Machine-learning estimates, not calculations

When I4/mmm SrGa4(103) on Fm-3m Al(110) is calculated with estimated r2SCAN+rVV10, the interface separation energy is 1.34 J m⁻².
When P4/nmm TmOI(001) on Cmc21 Sr2Nb2O7(010) is calculated with estimated r2SCAN+rVV10, the interface separation energy is 0.3 J m⁻².
We ran estimated r2SCAN+rVV10 on P-3m1 Ta2C(01-11) on P63/mmc Pr(0001) and found that its interface separation energy is 2.71 J m⁻².
When Fm-3m Pt(100) on I4/mmm Y2BiO2(101) is calculated with estimated r2SCAN+rVV10, the interface separation energy is 2.57 J m⁻².